Surrogate-model predictions:

Calculations on Hf5Ge3C (C2/m) with ML-r²SCAN yield a G-modulus of 97 GPa.